At the ML-r2SCAN level, HfVN2 [P4/mmm] shows a phonon-limited resistivity at 300 K of 37 μΩ cm.
According to ML-r2SCAN, Pd2Cd3 [Immm] has a phonon-limited resistivity at 300 K of 6 μΩ cm.